Estimated by a model fitted to DFT

Formula; Functional; Remark; Work of separation [J/m2]
trigonal Mg4Ta2O9(0001)/SiO2(101) (I-42d) stack; ML-estimated r2SCAN+rVV10; -; 1.49
Fm-3m PtSn2(110) on Fm-3m DyH2(110); ML-estimated r2SCAN+rVV10; -; 1.44
cubic Co2MnSi(111)/hexagonal TiSe(10-10) stack; ML-estimated r2SCAN+rVV10; -; 2.69
cubic Pb(100)/cubic Ge(111) stack; ML-estimated r2SCAN+rVV10; this method failed a lab check: work of separation; 1.33
orthorhombic CuSe2(101)/hexagonal WN(10-10) stack; ML-estimated r2SCAN+rVV10; -; 0.63
cubic ZrB12(100)/hexagonal ZrTe(10-10) stack; ML-estimated r2SCAN+rVV10; -; 0.85
P4/nmm AcOCl(001) on I-4 ZnIn2Se4(100); ML-estimated r2SCAN+rVV10; -; 0.38
cubic Na2S(111)/rhombohedral GaGeTe(0001) stack; ML-estimated r2SCAN+rVV10; -; 0.22